Rough figures, taken from calculations and perturbed at random.

The predicted Eb (isolated defects minus complex) for Al(Zr)⁻ + F(O)⁻ ⇌ (Al(Zr)-F(O))²⁻ for the Al-F pair (Al(Zr)–F(O)) in ZrHfO₄ (Pc, ordered alloy), using approximate HSE06, is 0.27 eV.
Next is interstitial Au diffusion in rhombohedral AlLaO₃ (charge state -1), where approximate r2SCAN puts the upper limit of the migration energy for three-dimensional diffusion at about 1.5 eV.
Turning to a-HfO₂ covered by crystalline W₃MoC₄, with 2 O/nm² at the interface (remark: a learned potential made the glass), the approximate r2SCAN unrelaxed Wad amounts to about 2.9 J/m^2.
Here the Eb (isolated defects minus complex) for Be(Ga)⁰ + Liᵢ⁺ ⇌ (Be(Ga)-Liᵢ)⁺ for the Be-Li pair (Be(Ga)–Liᵢ) in β-Ga₂O₃ is given by approximate r2SCAN as about 0.34 eV.
The approximate HSE06 with spin–orbit coupling result for the electron barrier from In₀.₁₈₇₅Ga₀.₈₁₂₅As₀.₇₅P₀.₂₅ into GaAs of an In₀.₁₈₇₅Ga₀.₈₁₂₅As₀.₇₅P₀.₂₅/GaAs heterostructure, (001) orientation, at the in-plane lattice constant of GaAs is about 0.1 eV.
The [1 0 0] migration barrier obtained with approximate HSE06 for V(O)-mediated S(O) diffusion in polar orthorhombic HfO₂ (charge state 0) (remark: At the highest saddle the closed shell isn't the lowest electronic state) is about 2.26 eV.
Method: approximate r2SCAN; property: transition level ε(0/2-) measured from the VBM; structure: the vacancy-vacancy pair (V(Si)–V(Si)) in 3C-SiC (remark: v_Si–v_Si(0) can rearrange into a lower defect; v_Si–v_Si(-2) can rearrange into a lower defect); value: about 0.9 eV.
Q: What is the approximate r²SCAN+rVV10 with HSE06 band edges electron barrier from HfO₂ into Ba₂OTe for the P4/nmm Ba₂OTe(001)/Pbca HfO₂(001) heterojunction? A: about 0.53 eV.
Checked the approximate HSE06 Eb (isolated defects minus complex) for Fermi level at the conduction band minimum for the Ga-H pair (Ga(Zn)–Hᵢ) in ZnO and got about -0.23 eV.
Question: For a substitutional Mg impurity (Ga or In site) at the In₀.₅Ga₀.₅As/InP(001) interface (2D concentration of 1.43×10¹⁴ atoms per cm²), what is the partitioning energy (bulk In₀.₅Ga₀.₅As minus bulk InP) in approximate r2SCAN? Answer: about -0.33 eV.
For the Be-Mg pair (Be(B)–Mg(B)) in h-BN (P6₃/mmc) (remark: Be_B–Mg_B(-1) has rearranged away from the named sites; Be_B–Mg_B(-2) has rearranged away from the named sites), the transition level ε(-/2-) measured from the VBM at the approximate HSE06 level of theory is 2.76 eV.
We report the approximate r²SCAN+rVV10 with HSE06 band edges hole barrier from MoSi₂N₄ into SbI₃ for the SbI₃/MoSi₂N₄ vdW heterojunction (remark: this method failed a lab check: barrier for holes) as 0.57 eV.
Applied to a substitutional Bi impurity (As or P site) at the In₀.₅Ga₀.₅P/GaAs(001) interface (2D concentration of 1.56×10¹⁴ atoms per cm²), approximate r2SCAN gives the segregation energy from bulk In₀.₅Ga₀.₅P as about -0.15 eV.
